# Learned estimates of DFT results for known or invented materials (not calculations)

With ML-r²SCAN, we obtain for Au4AgPd4 (I4/mmm, #139) an ωp of 6.01 eV. Calculations on CaSr6Zn (Pmmn) with ML-r²SCAN yield an ωp of 2.16 eV. Calculations on HfZr3C2Cu2 (P3m1, #156) with ML-r²SCAN yield an ωp of 2.97 eV. Calculations on NiZnTi3N (P4132, #213) with ML-r²SCAN yield an ωp of 1.63 eV.